ML-HSE06 predicts that CsNb3O8 [P1] has an electronic permittivity of 4.02. ML-r2SCAN+rVV10 with HSE06 band edges predicts that the SiC(110) [F-43m]/Bi2OS2(001) heterointerface has a valence offset (film less substrate) of -0.35 eV. ML-r2SCAN with HSE06 band edges predicts that HfRu on a ZnO(0001) substrate (remark: this method failed a lab check) has an electron barrier of -0.66 eV. ML-r2SCAN+rVV10 gives ScSr3Sb3 [Pc] a hole mass of 0.82 m_e. an ML model of a dielectric-dependent hybrid + SOC predicts that NaSbO3/CaSnO3 on LaAl0.5Ga0.5O3(001) (remark: this method failed a lab check) has an electron barrier from the first layer into the second of 1.79 eV. ML-r2SCAN predicts that Sc3TaAu4 [Pm-3m] has a phonon-limited resistivity at 300 K of 41.3 μΩ cm. ML-r2SCAN+rVV10 with HSE06 band edges gives Al(111) on a Be2C(111) substrate (remark: this method failed a lab check) an electron barrier of 1.13 eV. ML-r2SCAN predicts that Ta2Co on an AlSb(110) substrate has an interface energy of 0.90 J/m². ML-r2SCAN gives a (0 0 1)-oriented surface of Ti8C2N3 [C2/m] a surface energy of 2.48 J/m2. ML-r2SCAN predicts that Fe10Mn3 [P4332] has a bulk modulus of 134 GPa. ML-r2SCAN+rVV10 with HSE06 band edges gives TbAs(100) on a Cu2HgSiTe4(110) substrate (remark: this method failed a lab check; 4f levels left out) an electron barrier of 0.30 eV. ML-r2SCAN predicts that SrGe8Al4 [I4/mmm] has a shear modulus of 34.2 GPa. ML-HSE06 predicts that LiUO6P [P-1] has an electronic permittivity of 2.85. ML-r2SCAN+rVV10 gives amorphous Cu-C (5 at.% C, balance Cu, 2.266 g/cm3) (remark: a learned potential made the glass) a formation energy of 0.28 eV/atom. ML-r2SCAN predicts that Be2Tl2GeO7 [P-421m] has an electronic permittivity by r2SCAN of 4.47. ML-HSE06 gives the (100) surface of Na4Co2O5 [P21/c] (from the bulk band edges) an ionization energy of 4.85 eV. ML-r2SCAN gives a (1 0 0)-oriented surface of AlCdPd [F-43m] an adsorption energy of H by r2SCAN of -0.15 eV. ML-r2SCAN gives a (0 1 1)-oriented surface of PdTiZr2 [Immm] a surface energy of 1.83 J/m2. ML-r2SCAN with HSE06 band edges gives a F interstitial (F_i) in TlNa3F6 [Pna21] (remark: further charges may be stable) a transition level above valence band (0/-1) of 2.26 eV. ML-r2SCAN with HSE06 band edges predicts that an interstitial H atom (H_i) in PtP2 [C2/c] (remark: further charges may be stable) has a transition level above valence band (+1/0) of 1.14 eV. ML-r2SCAN+rVV10 with HSE06 band edges gives TiSe2(0001) on a SrTiO3(100) substrate (remark: this method failed a lab check) an electron barrier of 2.03 eV. ML-r2SCAN with HSE06's shift predicts that amorphous silicon lanthanum aluminum oxide (Si0.81La0.11Al0.08O1.905) (remark: a learned potential made the glass; this method failed a lab check) has a predicted Tauc gap of 6.68 eV. ML-r2SCAN predicts that AlTi2ScO7 [P21/m] has an energy of formation of -3.43 eV/atom. ML-RPBE gives a (0 0 1)-oriented surface of OsGd2 [I4/mmm] an adsorption energy of H by RPBE of -0.55 eV. ML-HSE06 predicts that RbHV2O6 [C2/c] has a predicted band gap of 4.51 eV. ML-HSE06 predicts that a (1 0 0)-oriented surface of ZnCd2Se3 [Imm2] (from the bulk band edges) has an ionization energy of 6.21 eV. ML-r2SCAN gives GaCo2B [Amm2] a predicted band gap of 0.00 eV. ML-r2SCAN gives KMg4P3O12 [Pnnm] a hole mass of 8.8 m_e. ML-r2SCAN predicts that a stack with a mixed oxide of neodymium (75%) and germanium (25%) between amorphous SiO2 and amorphous HfO2 (remark: a learned potential made the glass; this method failed a lab check; the HfO2 is largely crystalline) has a threshold shift of -0.460 V. ML-r2SCAN gives CuLi2O2 [Pmn21] a shear modulus of 48.9 GPa. ML-r2SCAN predicts that a (0 2 1)-oriented surface of CuHf2Si4 [Cmcm] has a surface energy of 1.85 J/m2. ML-r2SCAN predicts that Ru15Fe4Zn3Ti8 [Ama2] has a predicted band gap of 0.00 eV.